Surrogate-model predictions

With ML-estimated HSE06, we obtain for a single W atom replacing Hf paired with substitutional Si on the O site at nearest-neighbour distance in baddeleyite-type HfO2 (remark: shallow levels aren't counted) a -3/-4 ionization level above the VBM of 5.55 eV.